Machine-learning estimates, not calculations

At the ML-r2SCAN+rVV10 level, hexagonal Hf(0001) deposited on hexagonal Ho(0001) shows an ideal work of separation of 3.04 J/m².

According to ML-r2SCAN+rVV10, Pm-3m ZrRu(111) on P63/mmc AlTi4N3(0001) has an ideal work of separation of 4.74 J/m².

According to ML-r2SCAN+rVV10, tetragonal Ta2Ni(110) deposited on rhombohedral Sb(0001) has an ideal work of separation of 3.12 J/m².

According to ML-r2SCAN+rVV10, rhombohedral LaAlO3(01-12) deposited on cubic SrS(100) has an ideal work of separation of 0.67 J/m².

According to ML-r2SCAN+rVV10, tetragonal TaO2(100) deposited on cubic SrHg(100) has an ideal work of separation of 1.73 J/m².

According to ML-r2SCAN+rVV10, cubic Co(111) deposited on trigonal PtSe2(0001) has an ideal work of separation of 1.68 J/m².

At the ML-r2SCAN+rVV10 level, P42/mnm RuO2(101) on Pm-3m NiAl(111) shows an ideal work of separation of 3.36 J/m².

At the ML-r2SCAN+rVV10 level, hexagonal WN(10-10) deposited on tetragonal CdSiAs2(110) (remark: this method failed a lab check: work of separation) shows an ideal work of separation of 0.4 J/m².

According to ML-r2SCAN+rVV10, Pm-3m Pd3Sn(110) on Cmcm ScSi(111) has an ideal work of separation of 3.22 J/m².

At the ML-r2SCAN+rVV10 level, Ba(110) on top of CrB-type TaB(101) (remark: this method has passed no lab check, and failed one on pairs that react) shows an ideal work of separation of 1.75 J/m².

At the ML-r2SCAN+rVV10 level, cubic BaSnO3(110) deposited on cubic ScNiSb(110) shows an ideal work of separation of 2.56 J/m².

According to ML-r2SCAN+rVV10, tetragonal IrO2(101) deposited on tetragonal BaMoO4(101) (remark: this method failed a lab check: work of separation) has an ideal work of separation of 1.12 J/m².